Machine-learning estimates, not calculations

The In–Zn complex (In_Si–Zn_Si) in diamond cubic silicon was studied in estimated HSE, where its binding energy (positive if they attract) (In_Si(0) + Zn_Si(0) → In_Si–Zn_Si(0)) equals 1.47 eV.
The La–Be complex (La_Zr–Be_i) in ordered Hf0.5Zr0.5O2 in Pc, no. 7 (an ordered alloy) was studied in surrogate HSE, where its binding energy (positive if they attract) (La_Zr(-1) + Be_i(-2) → La_Zr–Be_i(-3)) equals 0.29 eV.
Within ML-predicted HSE, the La–Sr complex (La_Zn–Sr_In) in IGZO (InGaZnO4) in P2/m, no. 10 (an ordered alloy) is found to have a binding energy (positive if they attract) (Fermi level at the valence band's top) of -0.06 eV.
Within ML-predicted HSE, the Mg–O complex (Mg_W–O_i) in tungstenite (tungsten disulphide) in P63/mmc, no. 194 is found to have a binding energy (positive if they attract) (between neutral defects) of 1.19 eV.